Sr2Np3Bi3O14 [P21]
functional: ML-r2SCAN+U
vibrational free energy at 200 K: 34.0 meV atom⁻¹

Mg₆ZnMnO₈ [P4/mmm]
functional: ML-r2SCAN+U
average phonon frequency: 361 cm-1

Ba₂FeNbS₆ [R3̄m]
functional: ML-r2SCAN
predicted hydrostatic deformation potential of the lowest direct gap (dE/d ln V): 1.74 eV

V₅Cu₃ [I4/mcm]
functional: ML-r2SCAN
ω_p,min: 1.72 eV

Sr₂YTcO₆ [P3̄m1]
functional: ML-r2SCAN
R at λ = 550 nm: 13.7 %

ordered Ba₀.₇₅Sr₀.₂₅Br₂ [I4/mmm]
functional: ML-r2SCAN+rVV10
energy separation ΔE to the next valence band: 0.001 eV

MgZr(SO4)3 [P21]
functional: ML-r2SCAN
ε_ion: 4.31

Sr₇Ti₄CuSn₄O₂₄ [Fm3̄m]
functional: ML-r2SCAN+U
site magnetic moment (max.): 0.75 μB

Ba₄Bi₆Se₁₃ [P2₁/m]
functional: ML-r2SCAN+rVV10 shifted to the HSE06 gap
double refraction for 589 nm light: 0.53

La₂AgZr₃Al₄ [P4̄m2]
functional: ML-r2SCAN
R at λ = 450 nm: 52.7 %

BaNiMnS₄ [P3̄1m]
functional: ML-r2SCAN+rVV10
electronic DOS at the Fermi energy: 0.241 per eV per atom

Ba₃InHgF₁₃ [Cc], T = 300 K
functional: ML-r2SCAN
median mean free path of heat carriers: 7.6 nm